Machine-learning estimates for possibly hypothetical materials (not first-principles results):

When NiAl(110)/Al2O3(01−12) (corundum type) is calculated with ML-r2SCAN+rVV10 with HSE06 band edges, the electron barrier is 3.91 eV. We ran ML-r2SCAN+rVV10 on amorphous Se33Ba18Te49 (remark: a learned potential made the glass) and found that its density is 5.35 g/cm³. We ran ML-r2SCAN+D3 on amorphous Ge43Sb24Te33 (remark: a learned potential made the glass) and found that its formation energy is 0.06 eV/atom. We ran ML-r2SCAN+rVV10 on ReBr3 (space group P21/m) and found that its bulk modulus is 15.3 GPa. We ran ML-r2SCAN+rVV10 on a neutral nitrogen vacancy (VN) in Ba3PN (space group #194) (μ_N at the N-rich limit) and found that its formation energy is 2.46 eV. We ran ML-r2SCAN+rVV10 with HSE06 band edges on Pb(001)/BaO-terminated cubic perovskite-structured BaZrO3(001) and found that its electron barrier is 2.00 eV. We ran ML-r2SCAN+rVV10 with HSE06 band edges on an orthorhombic LaBO3(011)/ferroelectric orthorhombic HfO2(110) heterostructure and found that its valence offset (film less substrate) is -0.39 eV. When monolayer h-BN on PtTe is calculated with ML-r2SCAN+rVV10, the unrelaxed work of separation is 0.26 J/m².